| crystal | space group | case | theory | remark | result |
|---|---|---|---|---|---|
| Ta(110) on Y2SiO5(−111) (X2 oxyorthosilicate structure) | - | - | ML-r²SCAN+rVV10 with HSE06 band edges | - | E_c − E_F at the interface 2.30 eV |
| non-crystalline Al-Ba-Si-Sr-O-N (cation ratio Al:Ba:Si:Sr = 54:25:16:5, N/(N+O) = 0.25) | - | - | ML-r²SCAN+rVV10 | a learned potential made the glass | formation energy per atom -2.71 eV atom⁻¹ |
| KRb2PBr6 | Fm-3m, no. 225 | - | ML-r²SCAN+rVV10 | - | average electron effective mass 0.58 mₑ |
| thortveitite-type In2Si2O7 | - | Mg_In | ML-r²SCAN with HSE06 band edges | further charges may be stable | acceptor ionization energy (-/0) 1.64 eV |
| Fddd SrN6(001)/Cmcm BaZnOS(010) interface | - | - | ML-r²SCAN+rVV10 with HSE06 band edges | - | valence band lineup (SrN6 measured from BaZnOS) -1.03 eV |
| non-crystalline Ba–Sb–Se–S (6 at.% Ba, 41 at.% Sb, 6 at.% Se and 47 at.% S) | - | - | ML-r²SCAN+rVV10 | a learned potential made the glass | formation energy per atom -0.33 eV atom⁻¹ |
| NpN | Fm-3m | (211) surface | ML-DFT-PBEsol | - | surface energy σ 2.01 J/m² |
| Hf3BiN2 | P63/mmc, no. 194 | (10-10) surface plane | ML-DFT-r2SCAN | - | WF 3.31 eV |